compound & symmetry & method & result \\
\hline
VW$_{7}$ & Fm$\bar{3}$m & ML-r2SCAN & average volume per atom 15 A^3/atom \\
Ca$_{6}$PdTe$_{5}$ & P6$_{3}$/mcm & ML-r2SCAN & in-plane (ab) electron effective mass 1.3 mₑ \\